Estimates for ideal, clean interfaces

Pm-3n Nb3Ge(100) on Pm-3m FeNi3(110) by ML-predicted r2SCAN+rVV10 -> interfacial work of separation 4.2 J/m2
WC(11-20) [P-6m2]/Ga2AsP(112) [P-4m2] [zincblende (110)] junction by ML-predicted r2SCAN+rVV10 (remark: this method failed a lab check: work of separation) -> interfacial work of separation 2.2 J/m2
Fe(110) on Pd2Si(10−11) (Fe2P structure) by ML-predicted r2SCAN+rVV10 (remark: this method has passed no lab check, and failed one on pairs that react) -> interfacial work of separation 3.3 J/m2
YSe(100) [Fm-3m]/Al4C3(0001) [R-3m] junction by ML-predicted r2SCAN+rVV10 (remark: this method failed a lab check: work of separation) -> interfacial work of separation 0.6 J/m2
ZrRu(100) [Pm-3m]/Pd3S(001) [Cmcm] junction by ML-predicted r2SCAN+rVV10 -> interfacial work of separation 4.6 J/m2
Al2O3(01-12) [R-3c]/AlAsO4(01-12) [P3121] junction by ML-predicted r2SCAN+rVV10 -> interfacial work of separation 1.7 J/m2
CsS(010) [Immm]/Al4CO4(110) [Cmc21] junction by ML-predicted r2SCAN+rVV10 -> interfacial work of separation 0.8 J/m2
GeAsSe(001) [Pnna]/BaS(100) [Fm-3m] junction by ML-predicted r2SCAN+rVV10 -> interfacial work of separation 0.4 J/m2
FePt(001) [P4/mmm]/Zr5Si3(0001) [P63/mcm] junction by ML-predicted r2SCAN+rVV10 -> interfacial work of separation 4.4 J/m2
Nb(110) on MoB2(01−12) (rhombohedral MoB2 structure) by ML-predicted r2SCAN+rVV10 (remark: this method has passed no lab check, and failed one on pairs that react) -> interfacial work of separation 5 J/m2
Pb(001)/Si-terminated V3Si(111) by ML-predicted r2SCAN+rVV10 (remark: this method has passed no lab check, and failed one on pairs that react) -> interfacial work of separation 1.8 J/m2
MgS(100) [Fm-3m]/ScF3(100) [Pm-3m] junction by ML-predicted r2SCAN+rVV10 -> interfacial work of separation 0.5 J/m2
La(001)/B-terminated W2B(001) by ML-predicted r2SCAN+rVV10 (remark: this method has passed no lab check, and failed one on pairs that react) -> interfacial work of separation 3.1 J/m2
YCu5(0001) [P6/mmm]/BaF2(111) [Fm-3m] junction by ML-predicted r2SCAN+rVV10 (remark: this method failed a lab check: work of separation) -> interfacial work of separation 0.8 J/m2
ZrH2(112) [I4/mmm]/Pd(111) [Fm-3m] junction by ML-predicted r2SCAN+rVV10 -> interfacial work of separation 3.9 J/m2
Ni(111)/W5Si3(101) by ML-predicted r2SCAN+rVV10 (remark: this method has passed no lab check, and failed one on pairs that react) -> interfacial work of separation 4.4 J/m2
Pm(0001) [P63/mmc]/MoO2(100) [P42/mnm] junction by ML-predicted r2SCAN+rVV10 -> interfacial work of separation 3.3 J/m2
CuPd(110)/SnO2(110) by ML-predicted r2SCAN+rVV10 (remark: this method failed a lab check: a work of adhesion's change between two substrates) -> interfacial work of separation 1.6 J/m2
C(100) [Fd-3m]/TiO2(112) [I41/amd] junction by ML-predicted r2SCAN+rVV10 -> interfacial work of separation 2.8 J/m2
BaTiO3(100) [P4mm]/In4Se3(010) [Pnnm] junction by ML-predicted r2SCAN+rVV10 -> interfacial work of separation 0.5 J/m2
Pm-3m LaPb3(110) on P6/mmm YB2(11-20) by ML-predicted r2SCAN+rVV10 -> interfacial work of separation 1.8 J/m2
P-31m Ta2N(10-10) on Pm-3m PrMg(110) by ML-predicted r2SCAN+rVV10 -> interfacial work of separation 2.7 J/m2
Ag(001)/rutile-structured TiO2(110) by ML-predicted r2SCAN+rVV10 (remark: this method failed a lab check: a work of adhesion's change between two substrates) -> interfacial work of separation 1.1 J/m2
SrTl(110) [Pm-3m]/MgPd(100) [Pm-3m] junction by ML-predicted r2SCAN+rVV10 -> interfacial work of separation 2.3 J/m2
Ir4Si5(100) [P21/m]/PbF2(111) [Fm-3m] junction by ML-predicted r2SCAN+rVV10 (remark: this method failed a lab check: work of separation) -> interfacial work of separation 0.9 J/m2
ZrN(100) [Fm-3m]/Bi(0001) [R-3m] junction by ML-predicted r2SCAN+rVV10 -> interfacial work of separation 0.9 J/m2
ScPdSb(110) [F-43m]/SrAl4O7(001) [C2/c] junction by ML-predicted r2SCAN+rVV10 -> interfacial work of separation 2.1 J/m2
Hf(0001)/HfC(110) by ML-predicted r2SCAN+rVV10 (remark: this method has passed no lab check, and failed one on pairs that react) -> interfacial work of separation 4.7 J/m2
TaNi2(110) [I4/mmm]/Sn2S3(001) [Pnma] junction by ML-predicted r2SCAN+rVV10 (remark: this method failed a lab check: work of separation) -> interfacial work of separation 2.5 J/m2
P213 CoSi(100) on P63/mmc Pm(0001) by ML-predicted r2SCAN+rVV10 -> interfacial work of separation 3.4 J/m2
YNi2(111) [Fd-3m]/ZrO2(111) [Fm-3m] junction by ML-predicted r2SCAN+rVV10 (remark: this method failed a lab check: work of separation) -> interfacial work of separation 2 J/m2
LaSe(100) [Fm-3m]/Hf2Si(001) [I4/mcm] junction by ML-predicted r2SCAN+rVV10 -> interfacial work of separation 1.8 J/m2